ML-r2SCAN predicts that MnNbN (space group P4/nmm) has a predicted bandgap energy of 0.0 eV.